Machine-learning estimates, not calculations

zircon-type HfSiO4, Ge(i) diffusion, 2+ charge state
functional: ML-estimated HSE06 hybrid DFT
migration barrier: 0.96 eV

diamond cubic Si (space group Fd-3m), nitrogen–iron complex (N(i)–Fe(i))
functional: surrogate HSE06 hybrid DFT
binding energy (positive if they attract) (Fe_i(0) + N_i(0) → Fe_i–N_i(0)): 1.46 eV

alpha-quartz SiO2 (space group P3221), Y on Si's site next to Zr on Si's site
functional: surrogate HSE06 hybrid DFT
remark: shallow levels aren't counted
transition level below conduction band (+1/0): 6.6 eV

4H-SiC (space group P6_3mc), platinum–carbon complex (Pt(Si)–C(Si))
functional: ML-estimated HSE06 hybrid DFT
remark: shallow levels aren't counted
transition level above valence band (+1/0): 0.44 eV

diamond-cubic Ge (space group Fd-3m), nitrogen–bismuth complex (N(i)–Bi(Ge))
functional: estimated HSE06 hybrid DFT
remark: shallow levels aren't counted
transition level above valence band (+1/0): 0.15 eV

tetragonal ZrO2, Cr(i) diffusion, 2+ charge state
functional: ML-estimated HSE06 hybrid DFT
migration barrier: 2.28 eV

theta-Al2O3, tellurium–strontium complex (Te(O)–Sr(Al))
functional: estimated HSE06 hybrid DFT
binding energy (positive if they attract) (Sr_Al(-1) + Te_O(+1) → Sr_Al–Te_O(0)): 1.44 eV

HfO2 (space group Pca2_1), sodium–indium complex (Na(i)–In(Hf))
functional: ML-estimated HSE06 hybrid DFT
binding energy (positive if they attract) (In_Hf(-1) + Na_i(-1) → In_Hf–Na_i(-2)): 0.34 eV

wurtzite BeO (space group P6_3mc), vacancy–bromine complex (V(Be)–Br(O))
functional: ML-estimated HSE06 hybrid DFT
binding energy (positive if they attract) (between neutral defects): 9.9 eV

2H-AlN, potassium–boron complex (K(i)–B(Al))
functional: surrogate HSE06 hybrid DFT
binding energy (positive if they attract) (between neutral defects): 0.62 eV

C (space group Fd-3m), chromium–nitrogen complex (Cr(i)–N(C))
functional: surrogate HSE06 hybrid DFT
binding energy (positive if they attract) (between neutral defects): 3.58 eV

wurtzite GaN (space group P6_3mc), sodium–phosphorus complex (Na(i)–P(N))
functional: estimated HSE06 hybrid DFT
binding energy (positive if they attract) (P_N(0) + Na_i(+1) → P_N–Na_i(+1)): 0.22 eV

ordered zinc-blende Si0.5Ge0.5, interstitial vanadium diffusion, neutral charge state
functional: ML-estimated HSE06 hybrid DFT
migration barrier: 1.43 eV

BN (space group F-43m), interstitial Co next to interstitial K
functional: surrogate HSE06 hybrid DFT
binding energy (positive if they attract) (Fermi level at the conduction band's bottom): 1.44 eV

CaF2 (space group Fm-3m), P on F's site next to interstitial Cl
functional: ML-predicted HSE06 hybrid DFT
remark: shallow levels aren't counted
transition level below conduction band (+5/+3): 7.15 eV